Formula	Symmetry	Method	Remark	Result
potassium triborate (KB3O5)	C2/c, monoclinic	ML-r²SCAN	-	high-frequency dielectric constant 2.49
GaAs/In0.5625Ga0.4375Sb on GaAs(001)	-	ML-HSE06 + spin-orbit coupling	this method failed a lab check	valence band offset (GaAs relative to In0.5625Ga0.4375Sb) -1.31 eV